Machine-learning estimates, not calculations

* Ga<sub>2</sub>AsP(001) [P-4m2] [zincblende (100)]/CaZn<sub>2</sub>P<sub>2</sub>(10-11) [P-3m1] junction: ML-predicted r2SCAN+rVV10 ideal work of separation (W<sub>sep</sub>) 0.9 J/m²
* Fm-3m LaSe(100) on Pm-3m TiRe(110): ML-predicted r2SCAN+rVV10 ideal work of separation (W<sub>sep</sub>) 2.3 J/m²
* Ba<sub>2</sub>PbO<sub>4</sub>(110) [I4/mmm]/BeS(111)A [F-43m] junction: ML-predicted r2SCAN+rVV10 ideal work of separation (W<sub>sep</sub>) 1.4 J/m²
* TaN(10-11) [P-6m2]/CdF<sub>2</sub>(111) [Fm-3m] junction: ML-predicted r2SCAN+rVV10 (remark: this method failed a lab check: work of separation) ideal work of separation (W<sub>sep</sub>) 2.6 J/m²
* P63/mmc Hf(10-11) on P6/mmm LaGa2(0001): ML-predicted r2SCAN+rVV10 ideal work of separation (W<sub>sep</sub>) 3.2 J/m²
* Mg(0001) [P6<sub>3</sub>/mmc]/MoSi<sub>2</sub>(101) [I4/mmm] junction: ML-predicted r2SCAN+rVV10 ideal work of separation (W<sub>sep</sub>) 2.2 J/m²
* NdPt<sub>2</sub>(110) [Fd-3m]/Ni(110) [Fm-3m] junction: ML-predicted r2SCAN+rVV10 ideal work of separation (W<sub>sep</sub>) 3.5 J/m²
* MoP(0001) [P-6m2]/FePt(001) [P4/mmm] junction: ML-predicted r2SCAN+rVV10 ideal work of separation (W<sub>sep</sub>) 5.5 J/m²
* V<sub>8</sub>N(100) [P4<sub>2</sub>/mnm]/TaNi<sub>3</sub>(010) [Pmmn] junction: ML-predicted r2SCAN+rVV10 ideal work of separation (W<sub>sep</sub>) 5.4 J/m²
* YSi(001) [Cmcm]/Si(100) [Fd-3m] junction: ML-predicted r2SCAN+rVV10 (remark: this method failed a lab check: work of separation) ideal work of separation (W<sub>sep</sub>) 2 J/m²
* ZnF<sub>2</sub>(110) [P4<sub>2</sub>/mnm]/ZnTe(110) [F-43m] junction: ML-predicted r2SCAN+rVV10 ideal work of separation (W<sub>sep</sub>) 0.3 J/m²
* InAs(110) [F-43m]/RbLuO<sub>2</sub>(10-14) [R-3m] junction: ML-predicted r2SCAN+rVV10 ideal work of separation (W<sub>sep</sub>) 0.5 J/m²
* YZn(110) [Pm-3m]/CaPtF<sub>6</sub>(01-12) [R-3] junction: ML-predicted r2SCAN+rVV10 (remark: this method failed a lab check: work of separation) ideal work of separation (W<sub>sep</sub>) 4.6 J/m²
* Ru<sub>7</sub>B<sub>3</sub>(0001) [P6<sub>3</sub>mc]/RbN<sub>3</sub>(100) [I4/mcm] junction: ML-predicted r2SCAN+rVV10 (remark: this method failed a lab check: work of separation) ideal work of separation (W<sub>sep</sub>) 1.2 J/m²
* TiAl(101) [P4/mmm]/PtAl(100) [P2<sub>1</sub>3] junction: ML-predicted r2SCAN+rVV10 ideal work of separation (W<sub>sep</sub>) 3.4 J/m²
* ScGe(111) [Cmcm]/C(111) [Fd-3m] junction: ML-predicted r2SCAN+rVV10 (remark: this method failed a lab check: work of separation) ideal work of separation (W<sub>sep</sub>) 4.2 J/m²